ML estimates for known or invented materials (not calculations):

hexagonal RbCoCl3 in P63/mmc, no. 194 | ML-r2SCAN+U+rVV10 | C33 73 GPa
orthorhombic Na2TlCu9O6 in Fdd2, no. 43 | ML-DFT (r2SCAN) | vibrational free energy at 600 K -124 meV/atom